Estimated by a model fitted to DFT

crystal, case, method, remark, transition level below conduction band (+3/+2) [eV]
4H-SiC, (Te_C + Mg_C) complex, surrogate HSE06, shallow levels aren't counted, 2.9